Predictions of a model fitted to DFT for real and hypothetical materials (not calculations):

With ML-r2SCAN, we obtain for the Mg2ScO6(10-11) surface in P-31m a γ_surf of 0.85 J m⁻².